orthorhombic La2 Mo1 O8 Si1 (C2221), O-on-Mo antisite defect by ML-HSE06 hybrid DFT (remark: further charges may be stable) => transition level above valence band (+1/0) 1.35 eV
tetragonal lithium metaborate (I-42d), vacancy on the B sublattice by ML-r²SCAN with HSE06 band edges (remark: further charges may be stable) => transition level above valence band (+1/0) 1.99 eV